{"formula": "tetragonal AgGa2AsS2", "sg": "I-4m2", "xc": "ML-HSE06", "predicted E_gap [eV]": 1.30}
{"formula": "orthorhombic PtSeS", "sg": "P212121", "xc": "ML-DD-r2SCANH with spin-orbit coupling", "predicted E_gap [eV]": 1.19}
{"formula": "In2SbTe5", "sg": "C2/m", "xc": "ML-HSE06", "predicted E_gap [eV]": 0.25}
{"formula": "C3H7ClOSn", "sg": "P21/c", "xc": "ML-HSE06", "predicted E_gap [eV]": 4.70}
{"formula": "monoclinic LiGa(NH2)4", "sg": "P21/c", "xc": "ML-HSE06", "predicted E_gap [eV]": 4.73}
{"formula": "monoclinic BaCa3Mg4O8", "sg": "Cm", "xc": "ML-HSEsol", "predicted E_gap [eV]": 4.88}
{"formula": "monoclinic CaYAgS3", "sg": "P21/m", "xc": "ML-HSE06", "predicted E_gap [eV]": 1.76}
{"formula": "trigonal Ga2SeO2", "sg": "P-3m1", "xc": "ML-HSE06", "predicted E_gap [eV]": 1.40}